# Predictions of a model fitted to DFT for known or invented materials

We ran ML-r2SCAN on amorphous Si82Y7Ta7La4 oxide (remark: a learned potential made the glass) and found that its estimated bandgap with tail states is 4.42 eV.
We ran an ML model of the study of a defect (r2SCAN, against HSE06's band edges) on interstitial Na in Y3In7Ga6O24 in I4132 (remark: further charges may be stable) and found that its defect formation energy at mid-gap under the most favorable growth conditions is 1.00 eV.